Surrogate-model predictions

β-Ta₂N(112̄1̄)/tetragonal SrGa₄(101) interface | surrogate r2SCAN+rVV10 | ideal work of separation (W_sep): 2.51 J/m²
C15 MgCu₂(111)/tetragonal Ta₅Ge₃(110) interface | surrogate r2SCAN+rVV10 | ideal work of separation (W_sep): 3.48 J/m²
P6/mmm ThNi2(0001) on Pnma SnSe(100) | surrogate r2SCAN+rVV10 (remark: this method failed a lab check: work of separation) | ideal work of separation (W_sep): 1.94 J/m²
tetragonal GeO₂(110)/orthorhombic SrH₂(011) interface | surrogate r2SCAN+rVV10 | ideal work of separation (W_sep): 1.69 J/m²
hexagonal Zn(0001)/L12 ScRh₃(111) interface | surrogate r2SCAN+rVV10 | ideal work of separation (W_sep): 2.98 J/m²
rhombohedral Bi₂GeTe₄(0001)/rhombohedral Ca₂PI(0001) interface | surrogate r2SCAN+rVV10 | ideal work of separation (W_sep): 0.17 J/m²
marcasite-type NiSb₂(010)/rock-salt KF(100) interface | surrogate r2SCAN+rVV10 (remark: this method failed a lab check: work of separation) | ideal work of separation (W_sep): 0.22 J/m²
P-6m2 ZrTe(10-10) on I-42d CuInTe2(110) | surrogate r2SCAN+rVV10 (remark: this method failed a lab check: work of separation) | ideal work of separation (W_sep): 0.24 J/m²
orthorhombic MgTi₂O₅(001)/tetragonal Li₂CN₂(101) interface | surrogate r2SCAN+rVV10 | ideal work of separation (W_sep): 1.44 J/m²
P6/mmm NbB2(11-20) on Cmc21 Si2N2O(100) | surrogate r2SCAN+rVV10 (remark: this method failed a lab check: work of separation) | ideal work of separation (W_sep): 2.54 J/m²
monoclinic Cu₂SiSe₃(010)/cubic SiGe(110) interface | surrogate r2SCAN+rVV10 | ideal work of separation (W_sep): 1.94 J/m²
L12 HfIr₃(111)/cubic Laves phase ZrW₂(111) interface | surrogate r2SCAN+rVV10 | ideal work of separation (W_sep): 6.01 J/m²
hexagonal Ru₂B₃(101̄0)/WC-type MoP(0001) interface | surrogate r2SCAN+rVV10 | ideal work of separation (W_sep): 5.9 J/m²
AgMg(110) on Nb2C(01−12) (anti-CdI2 structure) | surrogate r2SCAN+rVV10 (remark: this method has passed no lab check, and failed one on pairs that react) | separation work: 2.24 J/m²
C40 TaGe₂(101̄1)/hexagonal WC(101̄0) interface | surrogate r2SCAN+rVV10 | ideal work of separation (W_sep): 2.94 J/m²
tetragonal TaP(103)/orthorhombic CrB(111) interface | surrogate r2SCAN+rVV10 | ideal work of separation (W_sep): 2.94 J/m²